According to ML-r²SCAN+rVV10, a-Se₀.₅₆Si₀.₂₈Ge₀.₁₆ (remark: a learned potential made the glass) has a Young's modulus E of 21 GPa. At the ML-r2SCAN meta-GGA level, Co₀.₄₄Ni₀.₃₆Y₀.₂ amorphous alloy (remark: a learned potential made the glass; the modulus is about 15% above a fully relaxed glass's) shows a Young's modulus E of 97 GPa. According to ML-r²SCAN+rVV10, amorphous Zn52Ge18Ga17In13 oxide (remark: a learned potential made the glass) has a Young's modulus E of 92 GPa. At the ML-r²SCAN+rVV10 level, a-Zr₀.₄₅Al₀.₃₅Si₀.₂O₁.₈₂ (remark: a learned potential made the glass) shows a Young's modulus E of 123 GPa. According to ML-r²SCAN+rVV10, amorphous Hf83Co17 oxide (remark: a learned potential made the glass) has a Young's modulus E of 145 GPa. According to ML-r²SCAN+rVV10, a-Mg₀.₄₂Al₀.₃₆B₀.₁₄Ba₀.₀₈O₁.₂₅ (remark: a learned potential made the glass) has a Young's modulus E of 99 GPa. At the ML-r²SCAN+rVV10 level, a-Zn₀.₅₇Si₀.₂₄Ga₀.₁₁Al₀.₀₈O₁.₃₃ (remark: a learned potential made the glass) shows a Young's modulus E of 88 GPa. According to ML-r2SCAN meta-GGA, Mo₀.₅₈W₀.₂₅Fe₀.₁₇ amorphous alloy (remark: a learned potential made the glass; the modulus is about 15% above a fully relaxed glass's) has a Young's modulus E of 175 GPa. At the ML-r²SCAN+rVV10 level, a-Al₀.₄₈Zr₀.₃Ta₀.₂₂O₁.₈₇ (remark: a learned potential made the glass) shows a Young's modulus E of 133 GPa. At the ML-r2SCAN meta-GGA level, amorphous La18Ta27Zn32Ti23 (remark: a learned potential made the glass; the modulus is about 15% above a fully relaxed glass's) shows a Young's modulus E of 67 GPa. According to ML-r²SCAN+rVV10, a-Al₀.₆₂Zr₀.₂₇Ta₀.₁₁O₁.₇₅ (remark: a learned potential made the glass) has a Young's modulus E of 143 GPa. According to ML-r²SCAN+rVV10, a-(Al₂O₃)₀.₂₉₄(ZnO)₀.₄₄₈(In₂O₃)₀.₁₀₅(SiO₂)₀.₁₅₄ (remark: a learned potential made the glass) has a Young's modulus E of 110 GPa.